Q: What does ML-HSE06+SOC give for GaP1−xSbx (x = 0.8125)/MgSe1−xTex (x = 0.1875), pseudomorphic on AlAs0.125Sb0.875(001) (remark: this method failed a lab check)?
A: The barrier height for holes going from the first layer to the second layer is 1.91 eV.

Task: estimate the ML-HSE06+SOC result for AlxGa1−xSb (x = 0.75)/InxAl1−xAs (x = 0.0625), pseudomorphic on InP(001) (remark: this method failed a lab check).
Answer: barrier height for holes going from the first layer to the second layer 0.95 eV

Q: What does ML-HSE06+SOC give for In0.1875Ga0.8125As/In0.625Al0.25Ga0.125As0.3125P0.6875 on GaAs(001) (remark: this method failed a lab check)?
A: The barrier height for holes going from the first layer to the second layer is 0.40 eV.

Task: estimate the ML-HSE06+SOC result for InAs0.75Sb0.25/In0.6875Al0.3125As on GaSb(001) (remark: this method failed a lab check).
Answer: barrier height for holes going from the first layer to the second layer 0.33 eV

Task: estimate the ML-HSE06+SOC result for InAs/InxGa1−xAs (x = 0.375), pseudomorphic on GaAs(001) (remark: this method failed a lab check).
Answer: barrier height for holes going from the first layer to the second layer 0.20 eV

Q: What does ML-HSE06+SOC give for In0.375Ga0.625As0.8125Sb0.1875/In0.25Al0.375Ga0.375As, pseudomorphic on InP(001) (remark: this method failed a lab check)?
A: The barrier height for holes going from the first layer to the second layer is 0.33 eV.

Q: What does ML-HSE06+SOC give for InxGa1−xAs (x = 0.125)/AlAs1−xSbx (x = 0.3125), pseudomorphic on In0.125Ga0.875As(001) (remark: this method failed a lab check)?
A: The barrier height for holes going from the first layer to the second layer is 0.03 eV.

Task: estimate the ML-HSE06+SOC result for GaAs1−xSbx (x = 0.3125)/Si1−xSnx (x = 0.125), pseudomorphic on Ge(001) (remark: this method failed a lab check).
Answer: barrier height for holes going from the first layer to the second layer 0.32 eV

Task: estimate the ML-HSE06+SOC result for InxAl1−xAs (x = 0.6875)/In0.5Ga0.5As0.25P0.75, pseudomorphic on InP(001) (remark: this method failed a lab check).
Answer: barrier height for holes going from the first layer to the second layer 0.07 eV

Task: estimate the ML-HSE06+SOC result for AlAs1−xSbx (x = 0.4375)/AlSb, pseudomorphic on InP(110) (remark: this method failed a lab check).
Answer: barrier height for holes going from the first layer to the second layer -0.58 eV

Task: estimate the ML-HSE06+SOC result for Si1−xGex (x = 0.28125)/Si1−xGex (x = 0.5), pseudomorphic on Si(001) (remark: this method failed a lab check).
Answer: barrier height for holes going from the first layer to the second layer -0.22 eV

Q: What does ML-HSE06+SOC give for In0.1875Al0.625Ga0.1875As/Si0.53125Ge0.46875 on InAs(001) (remark: this method failed a lab check)?
A: The barrier height for holes going from the first layer to the second layer is -0.54 eV.

Q: What does ML-HSE06+SOC give for GaAs/InxGa1−xSb (x = 0.25), pseudomorphic on GaP0.625Sb0.375(001) (remark: this method failed a lab check)?
A: The barrier height for holes going from the first layer to the second layer is -1.12 eV.

Task: estimate the ML-HSE06+SOC result for CdS1−xSex (x = 0.5625)/In0.5625Al0.375Ga0.0625As0.75P0.25, pseudomorphic on InAs(001) (remark: this method failed a lab check).
Answer: barrier height for holes going from the first layer to the second layer -0.83 eV

Task: estimate the ML-HSE06+SOC result for InxGa1−xAs (x = 0.4375)/GaAs1−xSbx (x = 0.25), pseudomorphic on InP(110) (remark: this method failed a lab check).
Answer: barrier height for holes going from the first layer to the second layer -0.28 eV

Task: estimate the ML-HSE06+SOC result for Si1−xGex (x = 0.21875)/Al0.5Ga0.5As0.5P0.4375Sb0.0625, pseudomorphic on Si(001) (remark: this method failed a lab check).
Answer: barrier height for holes going from the first layer to the second layer 0.06 eV

Q: What does ML-HSE06+SOC give for Hg0.125Zn0.875S0.1875Se0.8125/Si1−xGex (x = 0.21875), pseudomorphic on Cd0.625Mg0.375S(110) (remark: this method failed a lab check)?
A: The barrier height for holes going from the first layer to the second layer is -0.97 eV.

Task: estimate the ML-HSE06+SOC result for Zn0.25Cd0.5Mg0.25Se/In0.5Ga0.5As on GaAs(001) (remark: this method failed a lab check).
Answer: barrier height for holes going from the first layer to the second layer -1.08 eV

Q: What does ML-HSE06+SOC give for In0.9375Ga0.0625P0.4375Sb0.5625/InP on GaSb(110) (remark: this method failed a lab check)?
A: The barrier height for holes going from the first layer to the second layer is 0.64 eV.

Q: What does ML-HSE06+SOC give for AlAs1−xSbx (x = 0.3125)/InxAl1−xP (x = 0.875), pseudomorphic on In0.375Al0.625As(001) (remark: this method failed a lab check)?
A: The barrier height for holes going from the first layer to the second layer is 0.42 eV.

Q: What does ML-HSE06+SOC give for GaAs0.5Sb0.5/In0.125Al0.875As0.0625P0.9375 on GaSb(001) (remark: this method failed a lab check)?
A: The barrier height for holes going from the first layer to the second layer is 0.80 eV.

Q: What does ML-HSE06+SOC give for In0.625Ga0.375As0.0625P0.9375/GaAs, pseudomorphic on InP(001) (remark: this method failed a lab check)?
A: The barrier height for holes going from the first layer to the second layer is -0.43 eV.

Q: What does ML-HSE06+SOC give for In0.625Ga0.375As0.8125P0.1875/InxAl1−xAs (x = 0.5), pseudomorphic on InP(001) (remark: this method failed a lab check)?
A: The barrier height for holes going from the first layer to the second layer is 0.22 eV.

Q: What does ML-HSE06+SOC give for InxAl1−xAs (x = 0.1875)/In0.25Al0.4375Ga0.3125As, pseudomorphic on GaAs(110) (remark: this method failed a lab check)?
A: The barrier height for holes going from the first layer to the second layer is -0.24 eV.